monoclinic AlGaSe3 (Pm)
functional: ML-r2SCAN+rVV10
magnetic moment per atom: 0.000 Bohr magnetons per atom

orthorhombic CsCuGeTe3 (Fddd)
functional: ML-HSE06
magnetic moment per atom: 0.000 Bohr magnetons per atom

triclinic MgSiO3 (P-1)
functional: ML-r2SCAN
magnetic moment per atom: 0.000 Bohr magnetons per atom

monoclinic Mg2AuInSe4 (Cm)
functional: ML-HSE06
magnetic moment per atom: 0.000 Bohr magnetons per atom